Within ML-HSE, Rb5AtBr4 in I4/mmm, no. 139 is found to have an estimated SOC-corrected band gap of 3.67 eV.

Ga2Se2Te in P63/mmc was studied in ML-r²SCAN, where its estimated SOC-corrected band gap equals 0.24 eV.

Within ML-HSE, SnHgCdS4 in P-1, no. 2 is found to have an estimated SOC-corrected band gap of 1.95 eV.

MoCoLi4O6 in C2, no. 5 was studied in ML-r2SCAN+U, where its estimated SOC-corrected band gap equals 1.80 eV.

Within ML-HSE, Be8Sc3Y6CaN15 in R-3, no. 148 is found to have an estimated SOC-corrected band gap of 2.03 eV.

Within ML-r²SCAN, Ga7PdCa2 in P-4m2, no. 115 is found to have an estimated SOC-corrected band gap of 0.00 eV.

Y4AsP3S16 in P312, no. 149 was studied in ML-HSE, where its estimated SOC-corrected band gap equals 2.64 eV.

Sm2Ca2Sr3GeS4 in P2_1/m, no. 11 was studied in ML-HSE (remark: 4f levels left out), where its estimated SOC-corrected band gap equals 0.02 eV.

Sr2MgGa3Ge3Ir6 in P4/mmm was studied in ML-r²SCAN, where its estimated SOC-corrected band gap equals 0.00 eV.

Within ML-r2SCAN+rVV10, Hg4CaRa3Se8 in C2, no. 5 is found to have an estimated SOC-corrected band gap of 1.49 eV.

Ir6Ni2Nb5Ta5Zr6 in F222, no. 22 was studied in ML-r²SCAN, where its estimated SOC-corrected band gap equals 0.00 eV.

Ni3S2Ga in Cmmm was studied in ML-r²SCAN, where its estimated SOC-corrected band gap equals 0.00 eV.